Surrogate-model predictions

surrogate r²SCAN+rVV10 run on tetragonal yttrium disilicide (001) on ZrPtGe(001) finished: work of separation = 3.06 J/m²
surrogate r²SCAN+rVV10 run on platinum(111)/osmium dioxide (101) stack (remark: this method has passed no lab check, and failed one on pairs that react) finished: work of separation = 2.15 J/m²
surrogate r²SCAN+rVV10 run on Ta5Ge3(110) on HfSiS(001) finished: work of separation = 2.02 J/m²
surrogate r²SCAN+rVV10 run on Ir3Ge7(100) on vanadium nitride (100) finished: work of separation = 1.56 J/m²
surrogate r²SCAN+rVV10 run on titanium dioxide (110) (P4_2/mnm) on calcium magnesium nitride (0001) finished: work of separation = 1.05 J/m²
surrogate r²SCAN+rVV10 run on FeNi3(100) on tungsten carbide (11-20) finished: work of separation = 4.96 J/m²
surrogate r²SCAN+rVV10 run on Pm-3n Nb3Ge(100) on P6/mmm YSi2(10-11) finished: work of separation = 3.03 J/m²
surrogate r²SCAN+rVV10 run on TaNi2(001) on lead selenide (111) (remark: this method failed a lab check: work of separation) finished: work of separation = 1.43 J/m²